Estimates, from a fitted model

compound | ML-estimated shear modulus μ [GPa]
NaI$_{0.96}$Ag$_{0.04}$ 8
Sr$_{4}$As$_{23}$ 18
Tm$_{2}$Zr$_{3}$ 32
V$_{3}$Ni$_{9}$Ir$_{2}$ 110
Ta$_{2}$CoC 110
MnGaSe$_{2}$ 18
Cr$_{5}$SiB$_{2}$ 160
N$_{5}$H$_{9}$ 6.9